These calculated values have been blurred a little, so none is exact.

What does approximate r²SCAN+rVV10 with HSE06 band edges give for the barrier height for holes going from BiOCl to InOCl of the InOCl/BiOCl vdW heterojunction (remark: this method failed a lab check: barrier for holes)? about 0.64 eV.
For the barrier height for holes going from InSe to GeSe for GeSe on InSe (remark: this method failed a lab check: barrier for holes), the approximate r²SCAN+rVV10 with HSE06 band edges value is about -1.4 eV.
System: the LaOBr/GeS vdW heterojunction (remark: this method failed a lab check: barrier for holes); functional: approximate r²SCAN+rVV10 with HSE06 band edges; barrier height for holes going from GeS to LaOBr: 2.59 eV.
Based on approximate r²SCAN+rVV10 with HSE06 band edges, the barrier height for holes going from Bi2Se3 to SiH for the SiH/Bi2Se3 vdW heterojunction (remark: this method failed a lab check: barrier for holes) is estimated at -0.6 eV.
The approximate r²SCAN+rVV10 with HSE06 band edges value of the barrier height for holes going from Sb2Te2Se to Bi2Te3 for the Bi2Te3/Sb2Te2Se vdW heterojunction (remark: this method failed a lab check: barrier for holes) is 0.77 eV.
